These calculated values have been blurred a little, so none is exact

approximate HSE06 predicts that Se on As's site next to Si on As's site in zinc-blende GaAs [F-43m] has a binding energy evaluated at mid-gap of 0.42 eV.
approximate HSE06 predicts that a vacancy on the O sublattice as a nearest neighbour of a single Ga atom replacing Ti in rutile TiO2 (remark: sensitive to the host's soft mode) has an association energy for Ga_Ti(-1) + v_O(+2) → Ga_Ti–v_O(+1) of 0.52 eV.
approximate HSE06 gives the Ti_Si substitutional defect immediately neighbouring the O_C substitutional defect in 4H-SiC a binding energy (positive if they attract) (O_C(0) + Ti_Si(-1) → O_C–Ti_Si(-1)) of 2.01 eV.
approximate HSE06 predicts that a vacant germanium site beside an antimony atom occupying a germanium site in diamond-cubic Ge [Fd-3m] has a transition level above valence band (0/-1) of -0.19 eV.
approximate r2SCAN predicts that the interstitial H atom [+1] in InP [F-43m] (zinc-blende) has a migration barrier (in all three dimensions) of 0.93 eV.
approximate HSE06 gives the C_Al-Hf_Al pair in α-Al2O3 (remark: C_Al–Hf_Al(-2) has rearranged away from the named sites; the host may rearrange around C_Al(-3)) a binding energy (positive if they attract) (C_Al(-3) + Hf_Al(+1) → C_Al–Hf_Al(-2)) of 2.67 eV.
approximate HSE06 predicts that the Si_Hf-O_i complex in Hf0.5Zr0.5O2 in hafnia's polar orthorhombic form, with Hf and Zr in alternate (001) planes has a 0/-2 charge-state transition energy above the VBM of 2.24 eV.
approximate HSE06 gives the Ca_Ga-Ti_Ga complex in β-Ga2O3 a fixed-charge binding energy (q = 0) of 0.7 eV.